formula & symmetry & theory & result \\
\hline
manganese(II) sulfite & Ibca, #73 & ML-r2SCAN+U & Young's modulus of elasticity 81 GPa \\
Mg2CaIr & Pnma & ML-r2SCAN meta-GGA & ε_2^inter(1.25 eV) 24.4 \\